Surrogate-model predictions for real and hypothetical materials (not first-principles results):

AlMg$_3$Ni$_2$ (Fd$\bar{3}$m) by ML-r²SCAN -> plasma energy 4.03 eV
Ag$_2$Au$_2$Sr (I4/mmm) by ML-r²SCAN -> plasma energy 5.31 eV
AgAl$_4$Zn (P6$_3$/mmc) by ML-r²SCAN -> plasma energy 8.12 eV
Sb$_2$Si$_2$SrY$_3$Zn$_2$ (R$\bar{3}$m) by ML-r²SCAN -> plasma energy 2.53 eV
Au$_2$BiLi$_4$Mn$_2$ (P4/mnc) by ML-r²SCAN -> plasma energy 3.44 eV
NbPdPtRh (I$\bar{4}$m2) by ML-r²SCAN -> plasma energy 4.91 eV
YTi30C31 (R-3) by ML-r²SCAN -> plasma energy 3.14 eV
Co$_3$IrTi$_4$ (R$\bar{3}$m) by ML-r²SCAN -> plasma energy 3.18 eV
CoLa$_5$Sr$_5$Ti (I$\bar{4}$m2) by ML-r²SCAN -> plasma energy 1.50 eV
C$_2$Ni$_3$ (R$\bar{3}$m) by ML-r²SCAN -> plasma energy 4.47 eV
Fe$_2$GaMn$_8$ (C2/m) by ML-r²SCAN -> plasma energy 2.18 eV
HfMn$_2$Te$_6$ (C2/m) by ML-r2SCAN+rVV10 -> plasma energy 2.45 eV